Surrogate-model predictions

* 4H-SiC [P6$_3$mc], substitutional I impurity at the C site next to a Si-on-C antisite defect (I$_{\mathrm{C}}$–Si$_{\mathrm{C}}$): surrogate HSE06 pair binding energy (positive means attraction) for I$_{\mathrm{C}}^{0}$ + Si$_{\mathrm{C}}^{0}$ -> (I$_{\mathrm{C}}$–Si$_{\mathrm{C}}$)$^{0}$ -0.03 eV
* GaN, substitutional Na impurity at the Ga site next to a substitutional P impurity at the N site (Na$_{\mathrm{Ga}}$–P$_{\mathrm{N}}$): ML-HSE06 pair binding energy (positive means attraction) for Na$_{\mathrm{Ga}}^{+}$ + P$_{\mathrm{N}}^{+}$ + 3 h⁺ -> (Na$_{\mathrm{Ga}}$–P$_{\mathrm{N}}$)$^{5+}$ 3.7 eV
* monoclinic ZrO2 [P21/c], Si on Zr's site next to interstitial Ni: ML-estimated HSE06 pair binding energy (positive means attraction) for Si$_{\mathrm{Zr}}^{0}$ + Ni$_{\mathrm{i}}^{2+}$ -> (Si$_{\mathrm{Zr}}$–Ni$_{\mathrm{i}}$)$^{2+}$ 1.13 eV
* alpha-Al$_2$O$_3$ [R$\bar{3}$c], O vacancy next to C in an interstitial position (V$_{\mathrm{O}}$–C$_{\mathrm{i}}$): surrogate HSE06 pair binding energy (positive means attraction) for V$_{\mathrm{O}}^{2+}$ + C$_{\mathrm{i}}^{4+}$ -> (V$_{\mathrm{O}}$–C$_{\mathrm{i}}$)$^{6+}$ -2.36 eV
* monoclinic HfO2 [P21/c], Ta on Hf's site next to interstitial C: ML-HSE06 pair binding energy (positive means attraction) for Ta$_{\mathrm{Hf}}^{+}$ + C$_{\mathrm{i}}^{0}$ -> (Ta$_{\mathrm{Hf}}$–C$_{\mathrm{i}}$)$^{+}$ 0.36 eV
* wurtzite AlN [P63mc], Ba on Al's site next to C on N's site: estimated HSE06 pair binding energy (positive means attraction) for E$_F$ = E$_v$ + E$_g$/2 -0.1 eV
* low quartz (SiO$_2$), Cu in an interstitial position next to H in an interstitial position (Cu$_{\mathrm{i}}$–H$_{\mathrm{i}}$): surrogate HSE06 pair binding energy (positive means attraction) for Cu$_{\mathrm{i}}^{-}$ + H$_{\mathrm{i}}^{-}$ -> (Cu$_{\mathrm{i}}$–H$_{\mathrm{i}}$)$^{2-}$ -0.35 eV
* InGaZnO$_4$ [P2/m], substitutional La impurity at the Ga site next to a substitutional Nb impurity at the In site (La$_{\mathrm{Ga}}$–Nb$_{\mathrm{In}}$), ordered alloy: surrogate HSE06 pair binding energy (positive means attraction) for La$_{\mathrm{Ga}}^{0}$ + Nb$_{\mathrm{In}}^{2+}$ -> (La$_{\mathrm{Ga}}$–Nb$_{\mathrm{In}}$)$^{2+}$ 0.2 eV
* β-Ga$_2$O$_3$, substitutional As impurity at the O site next to a substitutional F impurity at the O site (As$_{\mathrm{O}}$–F$_{\mathrm{O}}$): ML-predicted HSE06 pair binding energy (positive means attraction) for As$_{\mathrm{O}}^{5+}$ + F$_{\mathrm{O}}^{+}$ -> (As$_{\mathrm{O}}$–F$_{\mathrm{O}}$)$^{6+}$ -1.21 eV
* ZnO, substitutional La impurity at the Zn site next to a substitutional Ta impurity at the Zn site (La$_{\mathrm{Zn}}$–Ta$_{\mathrm{Zn}}$): surrogate HSE06 pair binding energy (positive means attraction) for La$_{\mathrm{Zn}}^{+}$ + Ta$_{\mathrm{Zn}}^{+}$ + e⁻ -> (La$_{\mathrm{Zn}}$–Ta$_{\mathrm{Zn}}$)$^{+}$ -0.2 eV
* tetragonal SnO, substitutional Ge impurity at the Sn site next to vanadium in an interstitial position: ML-estimated HSE06 pair binding energy (positive means attraction) for Ge$_{\mathrm{Sn}}^{0}$ + vanadium$_{\mathrm{i}}^{3+}$ -> (Ge$_{\mathrm{Sn}}$–vanadium$_{\mathrm{i}}$)$^{3+}$ 0.3 eV